According to an ML model of a dielectric-dependent hybrid + spin-orbit coupling, the K<sub>0.5</sub>Na<sub>0.5</sub>Ta<sub>0.75</sub>Nb<sub>0.25</sub>O<sub>3</sub>/LaGaO<sub>3</sub> interface, strained to NaNbO<sub>3</sub> (001) (remark: this method failed a lab check) has a conduction-band edge of LaGaO<sub>3</sub> above that of K<sub>0.5</sub>Na<sub>0.5</sub>Ta<sub>0.75</sub>Nb<sub>0.25</sub>O<sub>3</sub> of 2.19 eV.

At the ML-HSE06 level, C32H24N2O2 in P-1 shows an ε<sub>∞</sub> of 3.32.

According to ML-r2SCAN, In<sub>2</sub>FeCr<sub>3</sub> in P4mm has a bulk elastic modulus of 88 GPa.

According to ML-r2SCAN+rVV10 with HSE06 band edges, a film of Pt<sub>3</sub>Sn(111) on valentinite-structured Sb<sub>2</sub>O<sub>3</sub>(100) has a barrier height Φ<sub>Bn</sub> of 1.50 eV.